Machine-learning estimates, not calculations

| crystal | theory | remark | W$_{sep}$ [J/m^2] |
|---|---|---|---|
| film of WC(10$\bar{1}$0) on orthorhombic BaTiO$_{3}$(010) | surrogate r2SCAN+rVV10 | this method failed a lab check: work of separation | 1.26 |
| film of PtTe(0001) on Re(0001) | surrogate r2SCAN+rVV10 | - | 2.04 |